Learned estimates of DFT results for known or invented materials

[ML-r2SCAN+rVV10] a-Si0.53P0.47O1.92N0.21 (remark: a learned potential made the glass): mass density = 2.4 g cm⁻³
[ML-RPBE] Th3InC (space group Cmcm), (130) surface: E_ads(H) from RPBE = -0.9 eV
[ML-r2SCAN] CaSc2Pt3 (space group P4/mmm): E_f = -1.2 eV/atom
[an ML model of a dielectric-dependent hybrid + spin-orbit coupling] junction between β-AlGaO3 and β-(AlxIn1−x)2O3 (x = 0.75), (−201) orientation, at the in-plane lattice constant of β-Ga2O3 (remark: this method failed a lab check): valence band discontinuity ΔEv (positive if higher in β-AlGaO3) = -0.1 eV
[ML-r2SCAN] SnMn2O6 (space group Pbcn), (310) face: valence band maximum below the vacuum level = 7.1 eV
[ML-r2SCAN+rVV10 with HSE06 band edges] Cu2HgSiTe3Se (space group Cm), substitutional La on the Hg site (La_Hg), in the growth regime where the defect forms most readily (remark: further charges may be stable): defect formation enthalpy with the Fermi energy at midgap = 1.9 eV
[ML-r2SCAN] a-Si0.51Ta0.3Al0.19O1.14N0.61 (remark: a learned potential made the glass): estimated band gap (tail states included) = 2.5 eV
[ML-r2SCAN+rVV10] RuAl (110) bonded to MoSi2 (001) (remark: this method failed a lab check): work of separation W_sep = 4.2 J/m²